These calculated values have been blurred a little, so none is exact.

The approximate r²SCAN+rVV10 with HSE06 band edges result for the Ev(ZrSe₂) - Ev(ZrSSe) of a bilayer with ZrSSe on top of ZrSe₂ (remark: this method failed a lab check: barrier for holes) is -0.1 eV.
With exchange and correlation described by approximate r²SCAN+rVV10 with HSE06 band edges, the Ev(MoSeTe) - Ev(WTeS) for a bilayer with WTeS on top of MoSeTe (remark: this method failed a lab check: barrier for holes) is about 0.0 eV.
Note on a bilayer with antimonene on top of WS₂ (remark: this method failed a lab check: barrier for holes): Ev(WS₂) - Ev(antimonene) with approximate r²SCAN+rVV10 with HSE06 band edges is about -0.80 eV.
The Ev(WSe₂) - Ev(LaOBr) for a bilayer with LaOBr on top of WSe₂ (remark: this method failed a lab check: barrier for holes), according to approximate r²SCAN+rVV10 with HSE06 band edges, is 3.03 eV.
Result for BN on MoSe2 (remark: this method failed a lab check: barrier for holes), approximate r²SCAN+rVV10 with HSE06 band edges level, Ev(MoSe₂) - Ev(BN): about 0.86 eV.
The predicted Ev(HfSe₂) - Ev(ZrSeS) for a bilayer with ZrSeS on top of HfSe₂ (remark: this method failed a lab check: barrier for holes), using approximate r²SCAN+rVV10 with HSE06 band edges, is about 0.6 eV.
Approximate r²SCAN+rVV10 with HSE06 band edges Ev(HfS₃) - Ev(Sb₂Te₂Se) for Sb2Te2Se on HfS3 (remark: this method failed a lab check: barrier for holes): about -1.12 eV.
Approximate r²SCAN+rVV10 with HSE06 band edges puts the Ev(BiTeCl) - Ev(BiOBr) for a bilayer with BiOBr on top of BiTeCl (remark: this method failed a lab check: barrier for holes) at 0.46 eV.
